ML estimates for real and hypothetical materials.

[ML-r2SCAN+rVV10 with HSE06 band edges] TmN(100) (Fm-3m) on top of AlGa₃N₄(010) (Cm) [wurtzite (11-20)] (remark: 4f levels left out): valence band offset of TmN with respect to AlGa₃N₄ = 1.32 eV
[ML-r2SCAN+rVV10 with HSE06 band edges] ZrO₂(11-1) (P2₁/c) on top of LaBr₃(10-10) (P6₃/m): valence band offset of ZrO₂ with respect to LaBr₃ = -0.29 eV
[ML-r2SCAN+rVV10 with HSE06 band edges] ZnWO₄(111) (P2/c) on top of RbAlF₄(001) (P4/mbm): valence band offset of ZnWO₄ with respect to RbAlF₄ = -0.84 eV
[ML-r2SCAN+rVV10 with HSE06 band edges] AlAs(110) (F-43m) on top of Ca₃WO₆(001) (P2₁/c), fit 4: valence band offset of AlAs with respect to Ca₃WO₆ = 3.02 eV
[ML-r2SCAN+rVV10 with HSE06 band edges] P-4m2 AlInAs2(100) [zincblende (110)] on Fm-3m K2Pt(110): valence band offset of AlInAs₂ with respect to K₂Pt = 0.85 eV
[ML-r2SCAN+rVV10 with HSE06 band edges] CsF(100) (Fm-3m) on top of NaYS₂(0001) (R-3m): valence band offset of CsF with respect to NaYS₂ = -2.66 eV
[ML-r2SCAN+rVV10 with HSE06 band edges] MnS(100) (Fm-3m) on top of 6H SiC(10-10): valence band offset of MnS with respect to SiC = 0.28 eV
[ML-r2SCAN+rVV10 with HSE06 band edges] Y₃Al₅O₁₂(100) (Ia-3d) on top of Rb₃OI(100) (Pm-3m): valence band offset of Y₃Al₅O₁₂ with respect to Rb₃OI = -2.42 eV
[ML-r2SCAN+rVV10 with HSE06 band edges] Pbca ZnSb(100) on F-43m GaP(110): valence band offset of ZnSb with respect to GaP = 0.72 eV
[ML-r2SCAN+rVV10 with HSE06 band edges] Cmcm SnSe(010) on Pnnm FeAs2(101): valence band offset of SnSe with respect to FeAs₂ = 0.13 eV
[ML-r2SCAN+rVV10 with HSE06 band edges] CaTe(100) (Fm-3m) on top of Si(110) (Fd-3m): valence band offset of CaTe with respect to Si = -0.79 eV
[ML-r2SCAN+rVV10 with HSE06 band edges] CaO(100) (Fm-3m) on top of SrHfO₃(101) (Pnma), fit 2: valence band offset of CaO with respect to SrHfO₃ = 0.38 eV
[ML-r2SCAN+rVV10 with HSE06 band edges] K₂SnCl₆(110) (Fm-3m) on top of MnF₂(100) (P4₂/mnm): valence band offset of K₂SnCl₆ with respect to MnF₂ = -1.16 eV
[ML-r2SCAN+rVV10 with HSE06 band edges] Fm-3m Na2S(110) on F-43m GaAs(110): valence band offset of Na₂S with respect to GaAs = -2.33 eV
[ML-r2SCAN+rVV10 with HSE06 band edges] RbLuSe₂(10-14) (R-3m) on top of Ag₂CaTiS₄(010) (I222): valence band offset of RbLuSe₂ with respect to Ag₂CaTiS₄ = -0.21 eV
[ML-r2SCAN+rVV10 with HSE06 band edges] In₄Se₃(010) (Pnnm) on top of TiO₂(112) (I4₁/amd): valence band offset of In₄Se₃ with respect to TiO₂ = 3.29 eV
[ML-r2SCAN+rVV10 with HSE06 band edges] P-3m1 HfSe2(0001) on P3121 GaPO4(0001): valence band offset of HfSe₂ with respect to GaPO₄ = 2.27 eV
[ML-r2SCAN+rVV10 with HSE06 band edges] SnS₂(0001) (P-3m1) on top of SrTiO₃(110) (Pm-3m): valence band offset of SnS₂ with respect to SrTiO₃ = -0.26 eV
[ML-r2SCAN+rVV10 with HSE06 band edges] Ar(110) (Fm-3m) on top of SiC₂N₄(111) (Pn-3m): valence band offset of Ar with respect to SiC₂N₄ = -4.48 eV
[ML-r2SCAN+rVV10 with HSE06 band edges] PrOI(001) (P4/nmm) on top of WS₂(0001) (P6₃/mmc), fit 2 (remark: 4f levels left out): valence band offset of PrOI with respect to WS₂ = -1.44 eV
[ML-r2SCAN+rVV10 with HSE06 band edges] Ho₂O₃(110) (Ia-3) on top of BaZnO₂(01-12) (P3₁21) (remark: 4f levels left out): valence band offset of Ho₂O₃ with respect to BaZnO₂ = -0.56 eV
[ML-r2SCAN+rVV10 with HSE06 band edges] AgAlSe₂(110) (I-42d) on top of Ca₂SnO₄(101) (Pbam): valence band offset of AgAlSe₂ with respect to Ca₂SnO₄ = 1.80 eV
[ML-r2SCAN+rVV10 with HSE06 band edges] KMgF₃(100) (Pm-3m) on top of KHoS₂(0001) (R-3m) (remark: 4f levels left out): valence band offset of KMgF₃ with respect to KHoS₂ = -5.61 eV
[ML-r2SCAN+rVV10 with HSE06 band edges] F-43m CdS(100) on P-4m2 AlGaAs2(112) [zincblende (110)]: valence band offset of CdS with respect to AlGaAs₂ = -1.09 eV
[ML-r2SCAN+rVV10 with HSE06 band edges] ZrCoBi(110) (F-43m) on top of SiGe(110) (F-43m): valence band offset of ZrCoBi with respect to SiGe = -0.53 eV
[ML-r2SCAN+rVV10 with HSE06 band edges] LaCuO₂(01-12) (R-3m) on top of KBr(100) (Fm-3m): valence band offset of LaCuO₂ with respect to KBr = 1.45 eV
[ML-r2SCAN+rVV10 with HSE06 band edges] RbF(100) (Fm-3m) on top of MgSe(100) (Fm-3m), fit 2: valence band offset of RbF with respect to MgSe = -4.74 eV
[ML-r2SCAN+rVV10 with HSE06 band edges] BaSnF₆(10-10) (R-3) on top of Tb₂O₂Te(102) (I4/mmm), fit 2 (remark: 4f levels left out): valence band offset of BaSnF₆ with respect to Tb₂O₂Te = -6.71 eV
[ML-r2SCAN+rVV10 with HSE06 band edges] RbNdS₂(0001) (R-3m) on top of FeP₂(101) (Pnnm) (remark: 4f levels left out): valence band offset of RbNdS₂ with respect to FeP₂ = 0.72 eV
[ML-r2SCAN+rVV10 with HSE06 band edges] Fdd2 Sr3As4(010) on Pnma SrCO3(101): valence band offset of Sr₃As₄ with respect to SrCO₃ = 3.83 eV
[ML-r2SCAN+rVV10 with HSE06 band edges] InSe(0001) (R3m) on top of ScAlN₂(100) (Pmc2₁) [wurtzite (11-20)]: valence band offset of InSe with respect to ScAlN₂ = -0.48 eV
[ML-r2SCAN+rVV10 with HSE06 band edges] Sb₂Se₃(100) (Pnma) on top of ThOS(001) (P4/nmm): valence band offset of Sb₂Se₃ with respect to ThOS = 0.86 eV